Output of a DFT surrogate (not simulated directly)

According to ML-r2SCAN+rVV10 with HSE06 band edges, Ti2AlC(0001) deposited on copper aluminum disulfide (110) (remark: this method failed a lab check) has an n-type Schottky barrier height of 1.00 eV. According to ML-r2SCAN+rVV10 with HSE06 band edges, magnesium(10-10) deposited on RuAl2(001) (remark: this method failed a lab check) has an n-type Schottky barrier height of 0.71 eV. At the ML-r2SCAN+rVV10 with HSE06 band edges level, neodymium monoselenide (100) deposited on magnesium germanide (110) (remark: this method failed a lab check; 4f levels left out) shows an n-type Schottky barrier height of 0.10 eV. At the ML-r2SCAN+rVV10 with HSE06 band edges level, I41md NbAs(001) on R-3c AlF3(11-20) (remark: this method failed a lab check) shows an n-type Schottky barrier height of 3.20 eV. At the ML-r2SCAN+rVV10 with HSE06 band edges level, scandium monotelluride (10-10) deposited on scandium(III) telluride (001) (remark: this method failed a lab check) shows an n-type Schottky barrier height of 0.10 eV. At the ML-r2SCAN+rVV10 with HSE06 band edges level, cesium(110) deposited on SiGe(110) (remark: this method failed a lab check) shows an n-type Schottky barrier height of 0.79 eV. According to ML-r2SCAN+rVV10 with HSE06 band edges, CoPt(001) deposited on t-HfO2(100) (remark: this method failed a lab check) has an n-type Schottky barrier height of 2.21 eV. At the ML-r2SCAN+rVV10 with HSE06 band edges level, lanthanum tristannide (100) deposited on bismuth scandate (010) (remark: this method failed a lab check) shows an n-type Schottky barrier height of 0.48 eV.